Surrogate-model predictions

## cubic Rh (111) on an orthorhombic YGe (111) substrate
ML-predicted r2SCAN+rVV10 results
ideal work of separation (W_sep): 3.64 J/m2

## Ibam V6Si5(010) on P4/nmm InBi(001)
ML-predicted r2SCAN+rVV10 results
ideal work of separation (W_sep): 1.55 J/m2

## tetragonal Ti5Se4 (100) on a trigonal Ba3MgNb2O9 (11-20) substrate
ML-predicted r2SCAN+rVV10 results
remark: this method failed a lab check: work of separation
ideal work of separation (W_sep): 1.1 J/m2

## P4/nmm TaMoN(001) on I4/mmm Ba2ZrO4(001)
ML-predicted r2SCAN+rVV10 results
remark: this method failed a lab check: work of separation
ideal work of separation (W_sep): 1.1 J/m2

## tetragonal CoGa3 (100) on a cubic MgO (100) substrate
ML-predicted r2SCAN+rVV10 results
remark: this method failed a lab check: work of separation
ideal work of separation (W_sep): 0.66 J/m2

## cubic ScF3 (100) on a tetragonal Pb2ZrTiO6 (110) [perovskite (100)] substrate
ML-predicted r2SCAN+rVV10 results
ideal work of separation (W_sep): 0.79 J/m2

## cubic Ag (111) on an orthorhombic PtGe2 (010) substrate
ML-predicted r2SCAN+rVV10 results
ideal work of separation (W_sep): 1.81 J/m2

## Ni(111) on HfC(110) (rock salt structure)
ML-predicted r2SCAN+rVV10 results
remark: this method has passed no lab check, and failed one on pairs that react
separation work: 4.6 J/m2

## hexagonal CoSn (10-10) on a monoclinic MoTe2 (001) substrate
ML-predicted r2SCAN+rVV10 results
ideal work of separation (W_sep): 0.94 J/m2

## P63/mmc Hf(0001) on P42/mnm MnF2(101)
ML-predicted r2SCAN+rVV10 results
remark: this method failed a lab check: work of separation
ideal work of separation (W_sep): 2.9 J/m2

## cubic CaF2 (111) on a monoclinic Gd3BiO3 (20-1) substrate
ML-predicted r2SCAN+rVV10 results
ideal work of separation (W_sep): 1.19 J/m2

## Imm2 Cu2SnTe3(101) on Pm-3m VTc(111)
ML-predicted r2SCAN+rVV10 results
ideal work of separation (W_sep): 2.96 J/m2

## hexagonal MoSe2 (0001) on a rhombohedral Sr2NBr (0001) substrate
ML-predicted r2SCAN+rVV10 results
ideal work of separation (W_sep): 0.18 J/m2

## Pm-3m SrTl(111) on F-43m CdS(110)
ML-predicted r2SCAN+rVV10 results
remark: this method failed a lab check: work of separation
ideal work of separation (W_sep): 1.11 J/m2

## cubic MgPd (110) on an orthorhombic Na2PtO2 (011) substrate
ML-predicted r2SCAN+rVV10 results
remark: this method failed a lab check: work of separation
ideal work of separation (W_sep): 0.74 J/m2

## P-3m1 Mg3Sb2(10-11) on P63/mmc Li3As(10-11)
ML-predicted r2SCAN+rVV10 results
ideal work of separation (W_sep): 1.14 J/m2

## hexagonal Zn (0001) on a cubic CaSe (100) substrate
ML-predicted r2SCAN+rVV10 results
remark: this method failed a lab check: work of separation
ideal work of separation (W_sep): 0.62 J/m2

## orthorhombic PdSi (101) on a cubic LaSe (100) substrate
ML-predicted r2SCAN+rVV10 results
ideal work of separation (W_sep): 1.83 J/m2

## P-3m1 Ge2As2Te5(0001) on Fm-3m LiF(100)
ML-predicted r2SCAN+rVV10 results
ideal work of separation (W_sep): 0.23 J/m2

## monoclinic Ni5Ge3 (100) on a cubic YPd3 (100) substrate
ML-predicted r2SCAN+rVV10 results
ideal work of separation (W_sep): 3.37 J/m2

## cubic YNi2 (110) on a cubic Pd (100) substrate
ML-predicted r2SCAN+rVV10 results
ideal work of separation (W_sep): 4.37 J/m2

## hexagonal Mg (0001) on a 4H SiC (0001)B substrate
ML-predicted r2SCAN+rVV10 results
remark: this method failed a lab check: work of separation
ideal work of separation (W_sep): 2.97 J/m2

## Al(001) on LaGaO3(100) (orthorhombic perovskite structure)
ML-predicted r2SCAN+rVV10 results
remark: this method failed a lab check: a work of adhesion's change between two substrates
separation work: 1.57 J/m2

## orthorhombic Pd2B (010) on an orthorhombic CsS (101) substrate
ML-predicted r2SCAN+rVV10 results
remark: this method failed a lab check: work of separation
ideal work of separation (W_sep): 0.85 J/m2

## Cmc21 BaMgF4(010) on R-3m AgScO2(0001)
ML-predicted r2SCAN+rVV10 results
ideal work of separation (W_sep): 0.73 J/m2

## hexagonal WC (10-11) on a tetragonal YSi2 (101) substrate
ML-predicted r2SCAN+rVV10 results
ideal work of separation (W_sep): 3.1 J/m2

## cubic Pt (110) on a cubic Rh (100) substrate
ML-predicted r2SCAN+rVV10 results
ideal work of separation (W_sep): 4.74 J/m2

## cubic TbZn (110) on a hexagonal Hf (10-11) substrate
ML-predicted r2SCAN+rVV10 results
ideal work of separation (W_sep): 2.78 J/m2

## Fm-3m ScSb(100) on F-43m YPtSb(100)
ML-predicted r2SCAN+rVV10 results
remark: this method failed a lab check: work of separation
ideal work of separation (W_sep): 1.49 J/m2

## cubic ThRh3 (110) on an orthorhombic LaRh (111) substrate
ML-predicted r2SCAN+rVV10 results
ideal work of separation (W_sep): 3.24 J/m2

## tetragonal FePt (001) on a tetragonal NbAs (101) substrate
ML-predicted r2SCAN+rVV10 results
ideal work of separation (W_sep): 3.93 J/m2

## trigonal TiTe2 (0001) on a W (100) (Im-3m) substrate
ML-predicted r2SCAN+rVV10 results
ideal work of separation (W_sep): 2.24 J/m2